Machine-learning estimates (not simulated directly).

Crystal & Space group & Case & Functional & Remark & Result \\
\hline
CdZnSiSe4 & P222 & Br on Se's site & ML-HSE06 hybrid DFT & further charges may be stable & (1+/0) charge transition level above the VBM 2.34 eV \\
Bi$_{7}$As$_{9}$O$_{23}$ & P1, #1 & - & ML-HSE06 with spin-orbit coupling where it matters, over all directions & - & m$_{e}$* 1.46 m_0 \\